tetragonal In2SiSe (I-42d) by ML-r²SCAN+rVV10 -> bulk modulus K 52 GPa
tetragonal Na5LaW4O16 (I41/a) by ML-DFT (PBEsol) -> estimated band-gap energy 4.67 eV